Machine-learning estimates for known or invented materials

Compound, Space group, Theory, Effective mass of electrons in the (001) plane [m_0]
tetragonal I12 In8 Li3 Tl1, "I-42m, #121", ML-r2SCAN+rVV10, 0.52
tetragonal F6 Li3 Pd1, "P4/mnc, #128", ML-r2SCAN, 9.8
tetragonal Cl3 Mn1 Rb1, "I4₁/amd, #141", ML-r2SCAN+U+rVV10, 2.18
AgNb3O8, P-3m1, ML-r2SCAN, 1.30
tetragonal ordered K₀.₅Na₀.₅TlCl₄, "I-4, #82", ML-r2SCAN+rVV10, 0.61
tetragonal Al1 Cu1 P4 Sn2, "I-4, #82", ML-r2SCAN+rVV10, 0.224
Cs2OsBr5Cl, I4mm, ML-r2SCAN+rVV10, 13.6
rhombohedral Co1 K1 O2, "R-3m, #166", ML-r2SCAN+U, 1.17
tetragonal I2 O1 Rb4, "I4/mmm, #139", ML-r2SCAN+rVV10, 0.36
tetragonal Be8 Ga1 O20 W3 Y1, "P4₂nm, #102", ML-r2SCAN, 2.43
tetragonal Cl1 Fe1 Ge1 La1 O4, "P4/mmm, #123", ML-r2SCAN, 0.89
Cs2CdFeF6, I4/mmm, ML-r2SCAN+U, 0.49
trigonal F6 Ir1 Mg1, "P-31c, #163", ML-r2SCAN, 25.4
hexagonal Br3 Mg1 Rb1, "P6₃/mmc, #194", ML-r2SCAN+rVV10, 0.31
rhombohedral Cl8 Cs1 Fr1 Ga2, "R-3, #148", ML-r2SCAN+rVV10, 0.51
Fe(BrO3)3, P63, ML-r2SCAN, 23.1
hexagonal ordered UCl₁.₅Br₁.₅, "P-62m, #189", ML-r2SCAN+rVV10, 4.5
tetragonal Al1 Bi1 Co2 Nb2, "I-42d, #122", ML-r2SCAN+rVV10, 0.88
Ruddlesden–Popper NaNdTiO₄, "P4/nmm, #129", ML-r2SCAN, 0.63
rhombohedral O6 Pb2 Pd1 Te1, "R-3m, #166", ML-r2SCAN+U, 1.34
trigonal Cl1 In1 Po1, "P3m1, #156", ML-r2SCAN+rVV10, 0.174
hexagonal Lu1 O9 Ru2 Sr3, "P6₃/mmc, #194", ML-r2SCAN, 6.0
Y3IO6, R-3, ML-r2SCAN, 1.88
rhombohedral Br3 F3 Fr8 O1, "R-3m, #166", ML-r2SCAN+rVV10, 0.39
tetragonal F8 Na1 Sr2 Y1, "I-4m2, #119", ML-r2SCAN, 0.56
trigonal As1 Cs1 O8 V2, "P-3, #147", ML-r2SCAN, 2.30
tetragonal Ba1 K2 Pa2 S7, "I4/mmm, #139", ML-r2SCAN+rVV10, 3.0
tetragonal Ca1 Cl4 Pb1, "I4₁/amd, #141", ML-r2SCAN+rVV10, 0.83
tetragonal Ba1 Cu1 Fe1 O3, "I4/mmm, #139", ML-r2SCAN+U, 3.9
tetragonal Ba1 F1 P1 Sr1, "P4/nmm, #129", ML-r2SCAN, 0.39
Rb3Al2H9, P63/mmc, ML-r2SCAN, 0.61
hexagonal Co1 Li1 Se2, "P6₃/mmc, #194", ML-r2SCAN+U, 0.57